Output of a DFT surrogate for known or invented materials:

ML-r²SCAN run on hexagonal silver thiogallate (AgGaS2) (No. 194), neutral gallium-site vacancy (V_Ga), Ga-rich growth conditions finished: change in total magnetic moment = 0.97 μB
ML-r²SCAN run on tetragonal Al1 Ca1 Mg1 Pt2 (No. 119) finished: visible light transmission (VLT) through a 10 nm film = 36.6 %
ML-r²SCAN+rVV10 run on triclinic Cl8 H2 In1 Pu1 (No. 2) finished: spacing of the two lowest conduction bands in the spin channel of the CBM = 0.10 eV
ML-r²SCAN run on monoclinic Cd2 Pd5 (No. 15) finished: lowest plasma frequency ω_p = 3.67 eV
ML-r²SCAN run on orthorhombic Ca1 Mg5 Se2 (No. 71) finished: R at λ = 650 nm = 56.1 %
ML-r²SCAN run on rhombohedral C2 K2 O6 Sr1 (No. 166) finished: Debye temperature θ_D from the average phonon frequency = 911 K
ML-r²SCAN + SOC run on monoclinic O8 Te1 Ti2 Zn1 (No. 15) finished: linear spin-splitting coefficient for holes = 0.0000 eV Å
ML-r²SCAN run on orthorhombic Ga3 Y1 (No. 63) finished: optical absorption per unit volume of a small spherical particle in water between 400 and 700 nm = 10.5 μm²/μm³
ML-r²SCAN+rVV10 run on tetragonal Nb5 Se2 (No. 139) finished: ρλ product along the best axis = 11.5 ×10⁻¹⁶ Ω m²
ML-r²SCAN run on tetragonal Al4 Br3 Mn11 Ti2 V6 (No. 123) finished: elastic constant C33 = 80 GPa
ML-r²SCAN shifted to the HSE06 gap run on rhombohedral In3 O6 Y1 (No. 148) finished: refractive index n_c at 589 nm = 2.00
ML-r²SCAN run on tetragonal B2 La3 S10 Y9 (No. 115) finished: ħω_p (intraband, unscreened) = 3.50 eV
ML-HSE run on orthorhombic Ca3 F2 O5 W1 (No. 62) finished: estimated smallest direct gap = 5.18 eV
ML-r²SCAN+rVV10 shifted to the HSE06 gap run on monoclinic Ag2 Cd1 S1 Sn1 Te3 (No. 9) finished: long-wavelength birefringence = 0.167
ML-r²SCAN run on monoclinic Co9 Ir1 Ni19 (No. 7) finished: elastic constant C13 = 142 GPa
ML-r²SCAN run on orthorhombic Hf1 Mg1 Mn1 S4 (No. 74), for T = 300 K finished: median group velocity of heat-carrying phonons = 2.48 km/s
ML-r²SCAN run on hexagonal Ba1 Cd1 Ge1 O4 (No. 173) finished: E_coh = 4.72 eV/atom
ML-GGA-PBEsol run on Y3Ge4 (Cmcm) finished: atomic volume = 21.5 A^3/atom
ML-r²SCAN run on La3MgAl8 (R3m) finished: ħω_p (intraband, unscreened) = 2.98 eV
ML-r²SCAN run on Nd2Te4O11 (C2/c) finished: arithmetic mean of the phonon frequencies = 322 1/cm
ML-r²SCAN run on orthorhombic Ag1 C1 N3 O2 (No. 57) finished: B = 23 GPa
ML-r²SCAN+U run on tetragonal chromium niobate (CrNbO4) (No. 109) finished: effective mass of holes in the c direction = 5.3 m₀
ML-r²SCAN run on HfTa(AsO4)3 (R3c), at 300 K finished: κ_lat (c axis) = 1.08 W/(m K)
ML-HSE run on orthorhombic Cs1 O3 Os1 V1 (No. 62) finished: Δn = 0.833